- Sr₃BO₃Sb(101̄2) surface (No. 194): ML-r2SCAN+rVV10 surface energy 1.00 J m-2
- MoSn₂Y₆Ca₃O₁₈ (No. 2): ML-r2SCAN+U estimated electronic band gap 1.79 eV
- K₆NaHgPIr₂O₁₃ (No. 63): ML-DFT-HSE06 estimated electronic band gap 1.71 eV
- CaMgAl2Si2N6 (P21): ML-DFT-r2SCAN (remark: without LO-TO splitting) highest optical phonon frequency at Γ 957 cm⁻¹
- LuMg₂AsO₆ (No. 146): ML-DFT-HSE06 estimated electronic band gap 5.42 eV
- trigonal TiTe₂ (0001)/orthorhombic Sb₂S₃ (100) stack: ML-r2SCAN+rVV10 with HSE06 band edges (remark: this method failed a lab check) n-type Schottky barrier 0.97 eV
- amorphous 44.3SiO₂–19.8Y₂O₃–35.9HfO₂ (mol%): ML-r2SCAN+rVV10 (remark: a learned potential made the glass) E 104 GPa
- Be₄S₃Se (No. 115), cobalt at the beryllium position: ML-DFT-HSE06 (remark: further charges may be stable) (-1/0) charge transition level above the VBM 2.76 eV